Sm3Tl3Zn22Fe3 (C2/m) by ML-DFT-r2SCAN -> bulk modulus 81 GPa
PrNbRu2 (P4/mmm), (112) surface by ML-DFT-r2SCAN -> workfunction 3.17 eV
Zr2Nb6Te3C4Se3 (P21/m) by ML-r²SCAN+rVV10 -> estimated energy band gap 0.00 eV
amorphous Cr77Zr23 oxide by ML-r²SCAN+rVV10 (remark: a learned potential made the glass) -> ΔE_f -2.42 eV per atom
yttrium gallium telluride YGaTe3 (Cmc21) by ML-r²SCAN+rVV10 -> lattice contribution to the thermal conductivity at room temperature (directional average, single isotope per element, r2SCAN + BTE) 2.76 W/(m K)
amorphous Si33Mg1.4O62.4N3.3 by ML-r²SCAN+rVV10 (remark: a learned potential made the glass) -> mass density ρ_m 2.30 g/cc
intermetallic SrPtZnAl (R3m), (11-20) facet by ML-DFT-PBEsol -> workfunction 3.58 eV
intermetallic Sc2Cu3PdAu6 (R3m) by ML-DFT-r2SCAN -> estimated energy band gap 0.00 eV